Estimates, from a fitted model

Mn7Si0.5Ge0.5S12 has an ML-estimated thermal conductivity of 0.76 W/(m K).
We note that PdTe0.4Bi0.6 has an ML-estimated thermal conductivity of 51 W/m·K.
The room-temperature ML-estimated thermal conductivity k of Ag9BiTe6 [I4/mcm, no. 140] is 0.175 W/(m K).
The ML-estimated thermal conductivity of AlW0.1V0.9Co2 lies near 11.5 W/m·K.
Inset: ZrZnN2 [Fm-3m, no. 225]; ML-estimated heat conductivity = 5.9 W/(m K).
Key facts about AsIrMn
• ML-estimated room-temperature thermal conductivity: 5.0 W/(m K)